Surrogate-model predictions

With ML-predicted HSE06, we obtain for a nitrogen vacancy beside substitutional silver on the gallium sublattice in wurtzite GaN (remark: shallow levels aren't counted) a E(+1/0) − E_VBM of 1.23 eV.

Calculations on He_int with charge 0 in tetragonal ZrO2 with ML-estimated HSE06 yield a migration energy of 1.16 eV.

With surrogate HSE06, we obtain for a chlorine atom occupying an arsenic site paired with sulfur substituting for arsenic in zinc-blende GaAs (remark: shallow levels aren't counted) a E(+3/+1) − E_VBM of 0.61 eV.

With ML-HSE06, we obtain for the nearest-neighbour pair of Re at a site normally held by Mo and interstitial Cl in bulk 2H-MoS2 (remark: shallow levels aren't counted) a transition level below conduction band (+1/0) of 0.86 eV.